Neural-network predictions for known or invented materials

compound & space group & system & theory & remark & result \\
\hline
PbHf0.25Ti0.75O3/BaSn0.25Ge0.75O3 on AgNbO3(001) & - & - & an ML model of a dielectric-dependent hybrid with spin–orbit coupling & this method failed a lab check & hole barrier from the first layer into the second 1.0 eV \\
Mo3N2 & R-3c, #167 & (10-11) face & ML-RPBE & - & adsorption energy of N by RPBE -1.0 eV \\
Hf3Zr3Sn2C4 & R3m, #160 & - & ML-r²SCAN & - & estimated band gap 0.0 eV \\
Li6Bi7As14 & R-3, #148 & - & ML-r2SCAN+rVV10 & - & estimated band gap 0.0 eV \\
K2CaTa2O7 & I4/mmm, #139 & O-site vacancy (VO), in the growth that favours it most & ML-r2SCAN with HSE06 band edges & further charges may be stable & formation energy with Fermi level in mid gap -2.1 eV \\
HfPt3/c-BN(001) metal-semiconductor junction & - & - & ML-r²SCAN & - & interface energy 4.3 J/m² \\
amorphous Zr36Hf34Si20Al10 oxide & - & - & ML-r2SCAN+rVV10 & a learned potential made the glass & formation energy -3.5 eV/atom \\
amorphous Pt55Bi45 oxide & - & - & ML-r²SCAN & a learned potential made the glass & static dielectric constant 21 \\
CaU2Nb2MoO14 & Cc, #9 & - & ML-r2SCAN, quasi-harmonic to first order & - & mean linear thermal expansion at 300 K by r2SCAN 5 10⁻⁶/K \\
AgAu2PS4 & I222, #23 & S on the Ag site (SAg) & ML-HSE06 & further charges may be stable & transition level above valence band (+1/0) 0.4 eV \\
MgNb3Zn4GaFe8 & Amm2, #38 & (111) face & ML-r²SCAN & - & work function 4.1 eV \\
CuIn3P2Te2 & P-4m2, #115 & - & ML-HSEsol & - & formation energy -0.3 eV per atom \\
non-crystalline Si0.64Sr0.36O0.594N0.697 & - & - & ML-r2SCAN with HSE06's shift & a learned potential made the glass; this method failed a lab check & estimated Tauc gap 4.5 eV \\
Sc9Ga12Pt4Rh3 & R-3m, #166 & - & ML-r2SCAN+rVV10 & - & shear modulus 66 GPa \\
cubic C(100) covered by hexagonal Re(10-10) & - & - & ML-r2SCAN+rVV10 with HSE06 band edges & this method failed a lab check & electron barrier 4.2 eV \\
yttrium oxide chloride & P4/nmm, #129 & Y interstitial (Y_i) & ML-DD-RSH-CAM & further charges may be stable & transition level above valence band (0/-1) 6.6 eV \\